amorphous Ge27Si8Se65 (at.%) by ML-r²SCAN+D3 (remark: a learned potential made the glass) => energy of formation -0.2 eV per atom
amorphous (SnO2)0.45(ZnO)0.32(MgO)0.23 by ML-r²SCAN+rVV10 (remark: a learned potential made the glass) => Young's modulus E 121 GPa
BeWSiO6 (C2) by ML-r²SCAN => modulus of elasticity in shear 58 GPa
Mo(110)/B-terminated NbB2(0001) stack by ML-r²SCAN+rVV10 (remark: this method failed a lab check) => ideal work of separation 5.5 J m⁻²
Mg(0001)–SnS2 monolayer interface by ML-r²SCAN+rVV10 => energy per unit area to separate the interface into unrelaxed slabs 7.9 J m⁻²
tetragonal ordered Ba0.8Sr0.2O (I4/m), La incorporated on the Sr sublattice by ML-r²SCAN with HSE06 band edges (remark: further charges may be stable) => trap level E_t − E_v (0/1+) 3.5 eV
hexagonal Hf3 O1 (P6_322) by ML-r²SCAN => bulk modulus K 159 GPa
WSe2 monolayer/a-AlYO3 interface by ML-r²SCAN with hybrid band edges (remark: a learned potential made the glass; this method failed a lab check) => conduction-band offset ΔE_c (barrier for electrons) 2.3 eV
CaGeN2(001) grown on CaO2(001) by ML-r²SCAN+rVV10 (remark: this method failed a lab check) => ideal work of separation 1.4 J m⁻²
orthorhombic Au1 Y2 Zn3 (Pmm2), neutral vacancy on the Au sublattice, Au-rich chemical potentials by ML-r²SCAN => energy of formation 2.2 eV
junction between ZnS0.5Te0.5 and Si0.5625Ge0.4375 on Ge(110) by ML-HSE06 with spin–orbit coupling (remark: this method failed a lab check) => conduction band lineup (second layer measured from the first layer) -0.5 eV
tetragonal Ba2 Cu3 Pd12 Pt4 Zn8 (P4/nmm), (001) surface by ML-r²SCAN => surface energy 0.7 J m⁻²
tetragonal Ga2 S4 Te1 (I4/m), As incorporated on the S sublattice by ML-r²SCAN+rVV10 with HSE06 band edges (remark: further charges may be stable) => acceptor ionization energy (1-/0) 0.6 eV
rhombohedral Mg1 S1 Te1 Zn1 (R3m), (11-20) surface by ML-r²SCAN => E_vac − E_VBM 5.6 eV
tetragonal BaTiO3(100) grown on cubic GaN(110) by ML-r²SCAN+rVV10 (remark: this method failed a lab check) => ideal work of separation 2.0 J m⁻²
WRh3/ZnTe(001) by ML-r²SCAN => interface energy 1.1 J m⁻²
amorphous (Nb2O5)0.632(SiO2)0.291(B2O3)0.077 by ML-r²SCAN+rVV10 (remark: a learned potential made the glass) => formation energy E_f -2.8 eV per atom
Rh(100)/BaO(100) by ML-r²SCAN+rVV10 with HSE06 band edges (remark: this method failed a lab check) => Φ_Bn 1.0 eV
amorphous Si0.55Zr0.25La0.2O0.97N0.62 by ML-r²SCAN (remark: a learned potential made the glass) => dielectric constant κ (static) 15
orthorhombic Ga1 Ge3 Te2 (Pnma), (110) surface by ML-r²SCAN+rVV10 => work function 4.7 eV
Sr4SnO6 (R-3c) by ML-HSE => predicted bandgap energy 4.7 eV
hexagonal Al2(SnO3)3·6H2O (P-62c) by ML-r²SCAN+rVV10 => conduction-band effective mass 0.5 m_0
triclinic Hg1 Mg2 O16 Si2 Te2 Zn5 (P1), (110) surface by ML-r²SCAN => surface energy 0.7 J m⁻²
Na(110) on ZrO2(111) (baddeleyite structure) by ML-r²SCAN+rVV10 with HSE06 band edges => Φ_Bn 0.4 eV
tetragonal Cd1 Ge2 N4 Ni1 (I-4), Cd on the Ni site, in the growth limit that most favours this defect by ML-r²SCAN+rVV10 with HSE06 band edges (remark: further charges may be stable) => formation energy (E_F = E_g/2) 0.5 eV
junction between La0.5Bi0.5ScO3 and KTa0.75Nb0.25O3 on Ba0.5Pb0.5Zr0.25Sn0.75O3(001) by an ML model of a dielectric-dependent hybrid with spin–orbit coupling (remark: this method failed a lab check) => conduction band lineup (second layer measured from the first layer) -1.2 eV
Ca2Ga6Hf3B2O20 (P-1) by ML-HSE => predicted bandgap energy 5.6 eV
tetragonal Ag1 Ni4 Rh3 (P4/mmm), (001) surface by an ML model of the study of adsorption in HSE06+D4 (starting from r²SCAN's structures) => HSE06-D4 adsorption energy of OH 0.3 eV
MgHf2P3 (Amm2) by ML-r²SCAN => predicted bandgap energy 0.0 eV
tetragonal Co1 O6 Sb1 Ti1 (P4_2nm) by ML-r²SCAN+U => hole mass 2.2 m_0
Hf12O23 (C2), (001) surface, from the bulk band edges by ML-r²SCAN => E_vac − E_VBM 4.3 eV
amorphous Ta88Ge12 (at.%) by ML-r²SCAN+rVV10 (remark: a learned potential made the glass) => density 15.2 g/cm^3